Estimated by a model fitted to DFT

crystal, method, remark, work of separation [J/m²]
hexagonal Ti (10-10)/monoclinic GdNbO4 (010) interface, surrogate r2SCAN+rVV10, this method failed a lab check: work of separation, 2.46
hexagonal BaAg5 (0001)/monoclinic Ni3Sn4 (100) interface, surrogate r2SCAN+rVV10, -, 2
P2/c ScNbO4(110) on Fm-3m BaTe(100), surrogate r2SCAN+rVV10, -, 0.61
orthorhombic PdF4 (100)/rhombohedral LiRhO2 (10-14) interface, surrogate r2SCAN+rVV10, -, 3
P4/mmm NbIr(100) on Fm-3m Ac(111), surrogate r2SCAN+rVV10, -, 3.69
cubic LaRh2 (111)/monoclinic MoO2 (100) interface, surrogate r2SCAN+rVV10, -, 2.06
cubic La (100)/cubic V3Sn (100) interface, surrogate r2SCAN+rVV10, -, 2.59
hexagonal PtSb (10-10)/hexagonal MoC (10-10) interface, surrogate r2SCAN+rVV10, -, 1.94
cubic FeNi3 (100)/tetragonal Zr9S2 (001) interface, surrogate r2SCAN+rVV10, -, 4.2
Ta-terminated tungsten carbide-structured TaN (10−11) with a Cd (0001) overlayer, surrogate r2SCAN+rVV10, "this method has passed no lab check, and failed one on pairs that react", 2.43
R-3m B(10-11) on Pnma BiF3(100), surrogate r2SCAN+rVV10, -, 2.93
cubic Co2MnSn (100)/orthorhombic Sr3As4 (110) interface, surrogate r2SCAN+rVV10, this method failed a lab check: work of separation, 2.38